Machine-learning estimates, not calculations

{"compound": "P63/mmc WSe2(0001) on Fm-3m NaCl(110)", "method": "ML-r2SCAN+rVV10", "ideal work of separation (W_sep) [J/m2]": 0.2}
{"compound": "LaS(100) [Fm-3m] grown on ThNi2(0001) [P6/mmm]", "method": "ML-r2SCAN+rVV10", "ideal work of separation (W_sep) [J/m2]": 2.2}
{"compound": "Pnnm CuSe2(010) on F-43m CdS(110)", "method": "ML-r2SCAN+rVV10", "remark": "this method failed a lab check: work of separation", "ideal work of separation (W_sep) [J/m2]": 0.3}
{"compound": "HfSiS(001) [P4/nmm] grown on CaH2(001) [Pnma]", "method": "ML-r2SCAN+rVV10", "remark": "this method failed a lab check: work of separation", "ideal work of separation (W_sep) [J/m2]": 0.5}
{"compound": "WP2(010) [Cmc21] grown on YB4(110) [P4/mbm]", "method": "ML-r2SCAN+rVV10", "ideal work of separation (W_sep) [J/m2]": 2.5}
{"compound": "Pt2Si(101) [I4/mmm] grown on SrMg(100) [Pm-3m]", "method": "ML-r2SCAN+rVV10", "ideal work of separation (W_sep) [J/m2]": 2.8}
{"compound": "Si3Ge(112) [P-4m2] [diamond structure (110)] grown on CaBr2(010) [Pnnm]", "method": "ML-r2SCAN+rVV10", "ideal work of separation (W_sep) [J/m2]": 0.6}
{"compound": "RbCaF3(110) [Pm-3m] grown on RbCl(100) [Fm-3m]", "method": "ML-r2SCAN+rVV10", "ideal work of separation (W_sep) [J/m2]": 0.4}
{"compound": "TiSi2(111) [Fddd] grown on YbSi2(10-11) [P6/mmm]", "method": "ML-r2SCAN+rVV10", "ideal work of separation (W_sep) [J/m2]": 1.7}
{"compound": "C2/c Pd5B2(201) on Pm-3m AuZn(100)", "method": "ML-r2SCAN+rVV10", "ideal work of separation (W_sep) [J/m2]": 3.2}
{"compound": "GdSb(100) [Fm-3m] grown on GeO2(100) [P42/mnm]", "method": "ML-r2SCAN+rVV10", "remark": "this method failed a lab check: work of separation", "ideal work of separation (W_sep) [J/m2]": 1.3}
{"compound": "ScNi2(111) [Fd-3m] grown on SrCaGe(001) [Pnma]", "method": "ML-r2SCAN+rVV10", "remark": "this method failed a lab check: work of separation", "ideal work of separation (W_sep) [J/m2]": 2.3}
{"compound": "RbNdO2(0001) [R-3m] grown on BP(111)B [F-43m]", "method": "ML-r2SCAN+rVV10", "ideal work of separation (W_sep) [J/m2]": 0.7}
{"compound": "HfMo2(100) [Fd-3m] grown on NbB2(0001) [P6/mmm]", "method": "ML-r2SCAN+rVV10", "ideal work of separation (W_sep) [J/m2]": 5.4}
{"compound": "Fm-3m Pt(110) on Pm-3m CuAu3(111)", "method": "ML-r2SCAN+rVV10", "ideal work of separation (W_sep) [J/m2]": 3.1}
{"compound": "CoAl(100) [Pm-3m] grown on MoO2(010) [P21/c]", "method": "ML-r2SCAN+rVV10", "ideal work of separation (W_sep) [J/m2]": 2.9}
{"compound": "Li2O(111) [Fm-3m] grown on CdS(0001)B [P63mc]", "method": "ML-r2SCAN+rVV10", "ideal work of separation (W_sep) [J/m2]": 0.7}
{"compound": "Pm-3m BaNbO3(110) on Cmcm YGe(001)", "method": "ML-r2SCAN+rVV10", "ideal work of separation (W_sep) [J/m2]": 1.6}
{"compound": "P63/mmc Be(10-11) on P63/mmc PtSb(10-11)", "method": "ML-r2SCAN+rVV10", "ideal work of separation (W_sep) [J/m2]": 3.1}
{"compound": "Nb3Pt(110) [Pm-3n] grown on In4Te3(010) [Pnnm]", "method": "ML-r2SCAN+rVV10", "remark": "this method failed a lab check: work of separation", "ideal work of separation (W_sep) [J/m2]": 1.7}
{"compound": "SiO2(10-10) [P3221] grown on Na3Sb(10-10) [P63/mmc]", "method": "ML-r2SCAN+rVV10", "ideal work of separation (W_sep) [J/m2]": 1.3}
{"compound": "ScPd3(100) [Pm-3m] grown on C(100) [Fd-3m]", "method": "ML-r2SCAN+rVV10", "remark": "this method failed a lab check: work of separation", "ideal work of separation (W_sep) [J/m2]": 4.4}
{"compound": "AgAlTe2(101) [I-42d] grown on C(110) [Fd-3m]", "method": "ML-r2SCAN+rVV10", "ideal work of separation (W_sep) [J/m2]": 1.9}
{"compound": "Fm-3m Pt(100) on Pnma PdGe(101)", "method": "ML-r2SCAN+rVV10", "ideal work of separation (W_sep) [J/m2]": 4}